Machine-learning estimates for possibly hypothetical materials (not simulated directly)

## CaZnOTe (Cmc21)
ML-HSE results
ε<sub>inf</sub>: 5.38

## NiH<sub>20</sub>C<sub>13</sub>S<sub>3</sub>N<sub>6</sub> (No. 14)
ML-HSE results
ε<sub>inf</sub>: 2.80

## LiC<sub>3</sub>O<sub>3</sub>N<sub>3</sub>H<sub>3</sub>Br (No. 160)
ML-r²SCAN and r²SCAN+rVV10 results
ε<sub>inf</sub>: 2.60

## silicon nitride (No. 227)
ML-HSE06, on the structure from r²SCAN results
ε<sub>∞</sub> (HSE06): 4.81

## Sr<sub>2</sub>Zn<sub>4</sub>SbAs<sub>3</sub> (No. 14)
ML-HSE results
ε<sub>inf</sub>: 11.3

## MgSb<sub>2</sub>O<sub>4</sub> (No. 12)
ML-HSE06, on the structure from r²SCAN+rVV10 results
ε<sub>inf</sub>: 4.25

## Sr<sub>7</sub>Ti(BO<sub>3</sub>)<sub>6</sub> (No. 148)
ML-HSE results
ε<sub>inf</sub>: 2.97

## NaTa<sub>2</sub>TlO<sub>7</sub> (No. 146)
ML-HSE results
ε<sub>inf</sub>: 4.87